Within ML-r²SCAN, without spin-orbit coupling, over all directions, BiGaO3 (space group P21/m) is found to have an electron band mass of 0.5 m₀.

tetragonal K7O2Cl3 (space group I4/mmm) was studied in ML-r2SCAN meta-GGA, where its electron band mass equals 0.5 m₀.

SiGeSe2S2 (space group P42/mmc) was studied in ML-r²SCAN+rVV10, where its electron band mass equals 0.4 m₀.

Within ML-r²SCAN+rVV10, K12YSe3Br7 (space group R3) is found to have an electron band mass of 0.5 m₀.

monoclinic C13Na16N2O2 (space group Cc) was studied in ML-r²SCAN+rVV10, where its electron band mass equals 1.3 m₀.

tetragonal Na2Ti4O9 (sodium titanium oxide) (space group I-4m2) was studied in ML-r2SCAN meta-GGA, where its electron band mass equals 1.5 m₀.

tetragonal CdB2Se4 (space group I-42m) was studied in ML-r2SCAN meta-GGA, where its electron band mass equals 0.4 m₀.

Within ML-r²SCAN+U, TiV2O6 (space group Cm) is found to have an electron band mass of 4 m₀.

Within ML-r2SCAN meta-GGA, double perovskite Sr2SmSbO6 is found to have an electron band mass of 0.5 m₀.

orthorhombic CsGa4AgO8 (cesium gallium silver oxide) (space group Cmmm) was studied in ML-r2SCAN meta-GGA, where its electron band mass equals 4 m₀.

Within ML-r²SCAN+U, monoclinic Na3Sn2Mo3F19 (sodium tin molybdenum fluoride) (space group Cm) is found to have an electron band mass of 8 m₀.

tetragonal BaAl4Sb2O12 (space group I4/m) was studied in ML-r2SCAN meta-GGA, where its electron band mass equals 0.5 m₀.

monoclinic TlTaBr6 (thallium tantalum bromide) (space group C2/c) was studied in ML-r²SCAN+rVV10, where its electron band mass equals 1.6 m₀.

monoclinic ThBPO3N2 (space group P2_1/c) was studied in ML-r2SCAN meta-GGA, where its electron band mass equals 8 m₀.

hexagonal K3Sr3Sb2P (space group P-62m) was studied in ML-r²SCAN+rVV10, where its electron band mass equals 0.26 m₀.

tetragonal Cs2BaNb2O7 (cesium barium niobium oxide) (space group I4/mmm) was studied in ML-r2SCAN meta-GGA, where its electron band mass equals 0.5 m₀.

monoclinic FrCsHf2Th2Br18 (space group P2/c) was studied in ML-r²SCAN+rVV10, where its electron band mass equals 10 m₀.

monoclinic P4H6S3 (space group P2_1/c) was studied in ML-r²SCAN+rVV10, where its electron band mass equals 1.3 m₀.

cubic Ba2InRuO6 (barium indium ruthenium oxide) (space group Fm-3m) was studied in ML-r²SCAN+U, where its electron band mass equals 2.3 m₀.

Within ML-r2SCAN meta-GGA, monoclinic RbVN2 (rubidium vanadium nitride) (space group C2/c) is found to have an electron band mass of 0.9 m₀.

Within ML-r²SCAN+U, triclinic Ti2WO6 (titanium tungsten oxide) (space group P-1) is found to have an electron band mass of 1.9 m₀.

tetragonal NaAg4F5 (sodium silver fluoride) (space group I4/m) was studied in ML-r²SCAN+rVV10, where its electron band mass equals 0.5 m₀.

BaRaIn2CoRhSe6 (space group Cmcm) was studied in ML-r²SCAN+rVV10, where its electron band mass equals 2.3 m₀.

Within ML-r2SCAN meta-GGA, trigonal Ti3Po2RuO12 (space group P321) is found to have an electron band mass of 7 m₀.

triclinic C10H21NO7Zn (space group P-1) was studied in ML-r²SCAN+rVV10, where its electron band mass equals 7 m₀.

MgGaO(AlO3) (space group Pnma) was studied in ML-r2SCAN meta-GGA, where its electron band mass equals 0.4 m₀.

Within ML-r²SCAN+U, monoclinic TlY(CO3)2 (space group C2/m) is found to have an electron band mass of 1.3 m₀.

Within ML-r2SCAN meta-GGA, triclinic LaSnHF6 (space group P1) is found to have an electron band mass of 4 m₀.

orthorhombic SrLaON (space group Pmma) was studied in ML-r2SCAN meta-GGA, where its electron band mass equals 0.5 m₀.

monoclinic Ga4Pd3Pt3O18 (gallium palladium platinum oxide) (space group C2/m) was studied in ML-r2SCAN meta-GGA, where its electron band mass equals 1.7 m₀.

Within ML-r²SCAN+rVV10, tetragonal Fr5Cu9AgSbS10 (space group P4/nbm) is found to have an electron band mass of 0.6 m₀.

trigonal AgBiSe2 (silver bismuth selenide) (space group P-3m1) was studied in ML-r2SCAN meta-GGA, where its electron band mass equals 0.18 m₀.